Estimated by a model fitted to DFT

{"formula": "tetragonal Bi₂O₂Se (103) covered by cubic Na (110)", "xc": "estimated r2SCAN+rVV10", "remark": "this method failed a lab check: work of separation", "ideal work of separation (W_sep) [J/m²]": 1}
{"formula": "rhombohedral KDyS₂ (101̄4) covered by cubic HfMo₂ (100)", "xc": "estimated r2SCAN+rVV10", "remark": "this method failed a lab check: work of separation", "ideal work of separation (W_sep) [J/m²]": 1.6}
{"formula": "triclinic Bi₄O₇ (010) covered by cubic CoSi₂ (111)", "xc": "estimated r2SCAN+rVV10", "remark": "this method failed a lab check: work of separation", "ideal work of separation (W_sep) [J/m²]": 1.9}
{"formula": "hexagonal LaCu₂ (0001) covered by cubic Th (100)", "xc": "estimated r2SCAN+rVV10", "ideal work of separation (W_sep) [J/m²]": 2.9}
{"formula": "rhombohedral CaSnF₆ (112̄0) covered by cubic Rh (110)", "xc": "estimated r2SCAN+rVV10", "remark": "this method failed a lab check: work of separation", "ideal work of separation (W_sep) [J/m²]": 0.7}
{"formula": "Pnma Cr3C2(100) on Pm-3m YPt3(110)", "xc": "estimated r2SCAN+rVV10", "ideal work of separation (W_sep) [J/m²]": 4.5}
{"formula": "orthorhombic NaMgF₃ (001) covered by monoclinic Ta₆S (101̄)", "xc": "estimated r2SCAN+rVV10", "remark": "this method failed a lab check: work of separation", "ideal work of separation (W_sep) [J/m²]": 1}
{"formula": "cubic CaO (100) covered by tetragonal BaHfN₂ (001)", "xc": "estimated r2SCAN+rVV10", "ideal work of separation (W_sep) [J/m²]": 0.6}
{"formula": "cubic PbS (100) covered by cubic AgI (100)", "xc": "estimated r2SCAN+rVV10", "ideal work of separation (W_sep) [J/m²]": 0.4}
{"formula": "cubic ThP (100) covered by cubic NdZn (100)", "xc": "estimated r2SCAN+rVV10", "ideal work of separation (W_sep) [J/m²]": 1.8}
{"formula": "Tl (0001)/thortveitite-structured Y₂Si₂O₇ (110)", "xc": "estimated r2SCAN+rVV10", "remark": "this method failed a lab check: a work of adhesion's change between two substrates", "separation work [J/m²]": 0.5}
{"formula": "cubic YbHg (110) covered by hexagonal Ti₂GaC (0001)", "xc": "estimated r2SCAN+rVV10", "ideal work of separation (W_sep) [J/m²]": 2.8}
{"formula": "monoclinic Pd₅B₂ (100) covered by hexagonal Zr (0001)", "xc": "estimated r2SCAN+rVV10", "ideal work of separation (W_sep) [J/m²]": 4.1}
{"formula": "rhombohedral LaAlO₃ (112̄0) covered by cubic BaF₂ (110)", "xc": "estimated r2SCAN+rVV10", "ideal work of separation (W_sep) [J/m²]": 0.9}
{"formula": "tetragonal Ba₂CaWO₆ (110) covered by trigonal CaCd₂As₂ (101̄1)", "xc": "estimated r2SCAN+rVV10", "ideal work of separation (W_sep) [J/m²]": 0.9}
{"formula": "orthorhombic ScGe₂ (001) covered by hexagonal Mg (101̄1)", "xc": "estimated r2SCAN+rVV10", "ideal work of separation (W_sep) [J/m²]": 1.9}
{"formula": "tetragonal ZrO₂ (100) covered by orthorhombic ScGe₂ (010)", "xc": "estimated r2SCAN+rVV10", "remark": "this method failed a lab check: work of separation", "ideal work of separation (W_sep) [J/m²]": 1.6}
{"formula": "orthorhombic RbO (001) covered by orthorhombic W₂C (101)", "xc": "estimated r2SCAN+rVV10", "remark": "this method failed a lab check: work of separation", "ideal work of separation (W_sep) [J/m²]": 0.4}
{"formula": "cubic HfMo₂ (110) covered by tetragonal Zr₅Te₄ (100)", "xc": "estimated r2SCAN+rVV10", "ideal work of separation (W_sep) [J/m²]": 2.1}
{"formula": "orthorhombic LaLuO₃ (100) covered by tetragonal Mo₂B (001)", "xc": "estimated r2SCAN+rVV10", "remark": "this method failed a lab check: work of separation", "ideal work of separation (W_sep) [J/m²]": 2}
{"formula": "P63/mmc Mg(0001) on Fm-3m Ir2P(110)", "xc": "estimated r2SCAN+rVV10", "ideal work of separation (W_sep) [J/m²]": 3.1}
{"formula": "cubic CoSi₂ (111) covered by orthorhombic Cu₃Sn (100)", "xc": "estimated r2SCAN+rVV10", "ideal work of separation (W_sep) [J/m²]": 2.4}
{"formula": "Pm-3m CoAl(110) on Pm-3m Rb3AuO(110)", "xc": "estimated r2SCAN+rVV10", "remark": "this method failed a lab check: work of separation", "ideal work of separation (W_sep) [J/m²]": 0.4}
{"formula": "tetragonal BaSrTi₂O₆ (110) [perovskite (100)] covered by cubic Ag (110)", "xc": "estimated r2SCAN+rVV10", "remark": "this method failed a lab check: work of separation", "ideal work of separation (W_sep) [J/m²]": 1.1}
{"formula": "tetragonal Ba₂Nb₅O₉ (001) covered by hexagonal NbAu₂ (112̄0)", "xc": "estimated r2SCAN+rVV10", "ideal work of separation (W_sep) [J/m²]": 1.8}
{"formula": "Ag (111)/rock salt-structured KBr (110)", "xc": "estimated r2SCAN+rVV10", "remark": "this method failed a lab check: a work of adhesion's change between two substrates", "separation work [J/m²]": 0.4}
{"formula": "monoclinic SrAl₄O₇ (110) covered by hexagonal Ti (101̄0)", "xc": "estimated r2SCAN+rVV10", "remark": "this method failed a lab check: work of separation", "ideal work of separation (W_sep) [J/m²]": 2.4}
{"formula": "trigonal Sb₂Te (0001) covered by monoclinic NbTe₂ (101̄)", "xc": "estimated r2SCAN+rVV10", "ideal work of separation (W_sep) [J/m²]": 0.2}
{"formula": "rhombohedral B₆O (011̄2) covered by cubic HfW₂ (100)", "xc": "estimated r2SCAN+rVV10", "remark": "this method failed a lab check: work of separation", "ideal work of separation (W_sep) [J/m²]": 4.8}
{"formula": "tetragonal CaZnF₄ (001) covered by orthorhombic BaI₂ (100)", "xc": "estimated r2SCAN+rVV10", "ideal work of separation (W_sep) [J/m²]": 0.4}
{"formula": "rhombohedral GaBO₃ (101̄1) covered by orthorhombic LiC (101)", "xc": "estimated r2SCAN+rVV10", "ideal work of separation (W_sep) [J/m²]": 0.8}
{"formula": "Fm-3m Al(100) on R3m KBrO3(11-20)", "xc": "estimated r2SCAN+rVV10", "remark": "this method failed a lab check: work of separation", "ideal work of separation (W_sep) [J/m²]": 3.7}